According to ML-r²SCAN+rVV10, TlYSnSe3 (P21/m) has a SOC-corrected cohesive energy of 4.0 eV atom⁻¹.
According to ML-r²SCAN+rVV10, Eu2Sc (P63/mmc) has a magnitude of the spin polarisation P at the Fermi energy of 2 %.
At the ML-r²SCAN+rVV10 with HSE06 band edges level, F-43m SiGe(110) on I4/m CsAgO(100) shows a conduction band discontinuity ΔE_c (positive if higher in SiGe) of -0.6 eV.
At the ML-DFT (r2SCAN) level, LaRh2ZnSi (P4/nmm) shows a density of electronic states at ε_F of 0.41 per eV per atom.